Estimates, from a fitted model

# ML-estimated bulk modulus B [GPa]; ML-estimated enthalpy of formation from the elements [eV/atom]; ML-estimated maximum zone-centre phonon frequency [meV]; ML-estimated volume per atom [Å^3]; ML-estimated θ_D [K]
TaN0.1669O0.7601 is 289 -1.77 76 11.92 381
N3O [C2/m] is 8.6 0.37 280 13.52 212
TaSb is 138 -0.24 26 20.5 300
La4Se3N2 is 63 -2.09 54 25.0 238
NaVH2O4 is 35.3 -1.85 300 11.23 396
Sm2KB3S8 is 38.6 -1.33 100 20.9 272
Te0.84C0.16N0.67 is 25.4 0.49 180 21.7 175
CHfInO [P63/mmc] is 157 -1.43 88 13.96 326
Ti4GeN3 is 219 -1.56 73 11.19 678
LaHfScNb is 63 -0.03 26 24.9 191
SnC2 is 170 0.66 120 12.42 547
ZrGeO is 164 -2.05 54 14.44 471
Ho2Ti2Sb3Ir3S19 is 53 -0.88 49 20.7 272
FeAgMo [P63/mmc] is 165 0.21 34 14.79 343
Ce0.74Y0.26 is 22.8 -0.08 22 33.8 141
Ca0.85Eu0.15Mg is 27.4 -0.14 30 32.1 280
Fe0.99Mn0.01CO3 is 118 -1.56 180 9.78 514
BaGdO2 is 103 -3.09 40 17.45 315
CdS0.92Se0.08 is 60 -0.78 37 25.1 214
Si6Sb is 79 0.03 63 21.5 442
RbFeN4H8 [C2/c] is 24.1 -0.31 400 10.32 338
Zr2MnS4 is 73 -1.60 44 19.89 330
La2Mn0.1N2.846 is 106 -1.34 97 16.86 317
Fe3Sb is 105 -0.03 32 14.13 296
HoPrGe is 62 -0.81 23 26.8 244
PbCuO3 is 54 -0.86 78 13.09 253
Mn2Eu2O7 [Fd-3m] is 205 -2.69 82 11.32 496
WSrS3 is 60 -1.40 52 21.6 253
PrInPd2 is 85 -0.78 21 20.8 214
Sc3PS2 is 105 -2.03 43 17.81 487
CoAsS3 [R-3] is 34.1 -0.34 53 19.07 267
Ca0.32K0.68SbO3 is 102 -2.06 98 14.29 476